Surrogate-model predictions

* TiGa3(101)/SrO(100) interface: ML-predicted r2SCAN+rVV10 (remark: this method failed a lab check: work of separation) separation work 0.77 J m⁻²
* P63/mmc Pt2B(0001) on P63/m Si3N4(10-10): ML-predicted r2SCAN+rVV10 (remark: this method failed a lab check: work of separation) separation work 2.49 J m⁻²
* Tb(10-10)/MoB2(10-14) interface: ML-predicted r2SCAN+rVV10 separation work 3.7 J m⁻²
* W2C(010)/NbGe2(10-10) interface: ML-predicted r2SCAN+rVV10 separation work 4.16 J m⁻²
* P4/mcc TaTe4(100) on Pm-3m Na3OCl(110): ML-predicted r2SCAN+rVV10 (remark: this method failed a lab check: work of separation) separation work 0.39 J m⁻²
* TiB(001)/NbFeSb(110) interface: ML-predicted r2SCAN+rVV10 (remark: this method failed a lab check: work of separation) separation work 3.51 J m⁻²
* Ru(0001)/YNi2(111) interface: ML-predicted r2SCAN+rVV10 separation work 3.82 J m⁻²
* Nb3Se4(10-10)/BaPd(010) interface: ML-predicted r2SCAN+rVV10 separation work 1.02 J m⁻²
* NaHF2(11-20)/CdF2(110) interface: ML-predicted r2SCAN+rVV10 separation work 0.83 J m⁻²
* Ta(110)/β-silicon nitride-type Si3N4(0001): ML-predicted r2SCAN+rVV10 (remark: this method failed its lab check) ideal work of separation (W_sep) 3.6 J m⁻²
* NiCl2(0001)/SiO2(001) [P4_12_12] interface: ML-predicted r2SCAN+rVV10 separation work 0.3 J m⁻²
* Ta2B(001)/MnAs(10-10) interface: ML-predicted r2SCAN+rVV10 separation work 3.22 J m⁻²